At the ML model of the study of a defect (r²SCAN, against HSE06's band edges) level, vanadium replacing sodium in NaB₃ (space group P4/mbm) (remark: further charges may be stable) shows a defect's formation energy in mid-gap, under the growth that favours it of 3.40 eV.